{"formula": "TaBi2Fe5", "sg": "I4/mmm", "xc": "ML-r²SCAN", "maximum spin moment within an atomic sphere [Bohr magnetons]": 2.7}
{"formula": "Sr2Al4VCo6As2Pd", "sg": "P4/mmm", "xc": "ML-r²SCAN", "maximum spin moment within an atomic sphere [Bohr magnetons]": 1.1}
{"formula": "cubic Co3As4O6F6", "sg": "I23", "xc": "ML-r²SCAN+U", "maximum spin moment within an atomic sphere [Bohr magnetons]": 2.7}
{"formula": "monoclinic MnV6Co2S7O2", "sg": "P2/c", "xc": "ML-r²SCAN+U", "maximum spin moment within an atomic sphere [Bohr magnetons]": 4.0}
{"formula": "tetragonal VCrPd6", "sg": "P4/mmm", "xc": "ML-r²SCAN", "maximum spin moment within an atomic sphere [Bohr magnetons]": 3.5}
{"formula": "Mn3Fe2As(PO4)6", "sg": "P1", "xc": "ML-r²SCAN+U", "maximum spin moment within an atomic sphere [Bohr magnetons]": 3.7}
{"formula": "orthorhombic V2HfTaO8", "sg": "Cmmm", "xc": "ML-r²SCAN+U", "maximum spin moment within an atomic sphere [Bohr magnetons]": 1.5}
{"formula": "monoclinic FeNb4O12", "sg": "C2/c", "xc": "ML-r²SCAN+U", "maximum spin moment within an atomic sphere [Bohr magnetons]": 3.4}
{"formula": "Y3Cu2Ag", "sg": "R-3m", "xc": "ML-r²SCAN", "maximum spin moment within an atomic sphere [Bohr magnetons]": 0.2}
{"formula": "triclinic Na2Cr2TiO6", "sg": "P-1", "xc": "ML-r²SCAN", "maximum spin moment within an atomic sphere [Bohr magnetons]": 2.4}
{"formula": "orthorhombic ScCo4Al", "sg": "Cmmm", "xc": "ML-r²SCAN", "maximum spin moment within an atomic sphere [Bohr magnetons]": 1.8}
{"formula": "monoclinic Cu2Ge3O8", "sg": "C2/m", "xc": "ML-r²SCAN", "maximum spin moment within an atomic sphere [Bohr magnetons]": 0.7}